{"compound": "MnCd3Ca4Si8Sb16", "space_group": "I-4, No. 82", "method": "ML-r²SCAN+rVV10", "bulk modulus K [GPa]": 42}
{"compound": "largely disordered AgZr on amorphous ZrO2", "method": "ML-r²SCAN", "remark": "a learned potential made the glass", "unrelaxed W_sep [J m-2]": 3.5}
{"compound": "CaMgGe2S6(201)", "space_group": "C2/c, No. 15", "method": "ML-r²SCAN", "ionization potential (IP) [eV]": 6.2}
{"compound": "Al2VO5", "space_group": "I41/amd, No. 141", "method": "ML-r²SCAN+U", "remark": "without LO-TO splitting", "ω_max(Γ) [cm^-1]": 882}
{"compound": "bilayer CrPS4", "method": "ML-r²SCAN+rVV10", "remark": "this method failed a lab check", "work of separation W_sep [J m-2]": 0.25}
{"compound": "orthorhombic dysprosium orthochromite(001)", "system": "from the bulk band edges", "method": "ML-r²SCAN+U", "remark": "4f levels left out", "ionization potential (IP) [eV]": 5.2}
{"compound": "Zr8C2N3", "space_group": "C2/m, No. 12", "method": "ML-r²SCAN", "electron-phonon resistivity at 300 K [μΩ-cm]": 61}
{"compound": "Fe3Ta2Sc(PO4)6", "space_group": "C2/c, No. 15", "method": "ML-r²SCAN+U", "estimated VBM–CBM gap [eV]": 0.8}
{"compound": "amorphous Si37Al34Y29 oxynitride with 20% N", "method": "ML-HSE", "remark": "a learned potential made the glass", "estimated Eg including tail states [eV]": 4.5}
{"compound": "Fdd2 Y3Ge5(001) contact to Fm-3m magnesium oxide (100)", "method": "ML-r²SCAN+rVV10 with HSE06 band edges", "remark": "this method failed a lab check", "electron Schottky barrier [eV]": 3.3}
{"compound": "aluminum phosphide/GaAsP (P fraction 0.625) heterostructure grown on GaP(001)", "method": "ML-HSE06 + spin-orbit coupling", "remark": "this method failed a lab check", "conduction band lineup (second layer measured from the first layer) [eV]": 0.6}
{"compound": "Nb4Ge3", "space_group": "P63/mcm", "method": "ML-r²SCAN, quasi-harmonic to first order", "αV/3 at 300 K (r2SCAN) [ppm/K]": 8}
{"compound": "monolayer WSSe (S side down)/vanadium nitride (100)", "method": "ML-r²SCAN+rVV10 with HSE06 band edges", "remark": "this method failed a lab check", "electron Schottky barrier [eV]": 0.2}
{"compound": "barium(110)/rock salt-type hafnium carbide (110) interface", "method": "ML-r²SCAN+rVV10", "remark": "this method failed a lab check", "W_sep [J m-2]": 2.5}
{"compound": "SrCo2Sn2Se7", "space_group": "C2/m", "method": "ML-r²SCAN+U", "rigidity modulus [GPa]": 24}
{"compound": "ZnSi/amorphous hafnium silicate stack", "method": "ML-r²SCAN", "remark": "a learned potential made the glass; this method failed a lab check", "effective workfunction Φ_eff [eV]": 4.1}